Estimates, from a fitted model

For each compound: ML-estimated elastic constant C44 [GPa]; ML-estimated formation enthalpy [eV per atom]
Y2AgBrO6: 36.2 -2.01
intermetallic MnAlPd<sub>2</sub>: 85 -0.67
scandium nickel germanide Sc<sub>1.11</sub>Ni<sub>2</sub>Ge<sub>0.89</sub>: 66 -0.67
Al0.12Sc0.88N: 161 -2.05
cobalt nitride Co<sub>5</sub>N<sub>2</sub>: 84 0.02
cobalt manganite (CoMn<sub>2</sub>O<sub>4</sub>) (No. 227): 75 -1.85
indium silver selenide In<sub>3</sub>Ag<sub>5</sub>Se<sub>7</sub>: 14.1 -0.41
TiGeO<sub>4</sub>: 89 -2.60
Li6Ca2FeCl12: 14.9 -2.12
molybdenum tungsten sulfide Mo<sub>0.05</sub>W<sub>0.95</sub>S<sub>2</sub>: 17.5 -0.90
iron indium oxide Fe<sub>0.8742</sub>In<sub>0.0558</sub>O: 52 -1.51
Li<sub>1.2</sub>Ag<sub>1.8</sub>SbS<sub>3</sub>: 10.8 -0.53
Sr3Ta6Ga2FeO22: 62 -2.96
Sc4FeC6: 87 -0.53
CaP: 35.7 -1.23
intermetallic CrNi<sub>3</sub>: 141 0.00